Predictions of a model fitted to DFT for materials that may not exist (not first-principles results)

[ML-r2SCAN+rVV10 with HSE06 band edges] tetragonal YPO4(100)/tetragonal La2Pd2O5(110) heterojunction: conduction band lineup (YPO4 measured from La2Pd2O5) = 2.60 eV
[ML-r2SCAN meta-GGA] YCu13Sb2Pt18 (space group R-3m): imaginary dielectric function ε_2 (interband only) at 2 eV = 20.1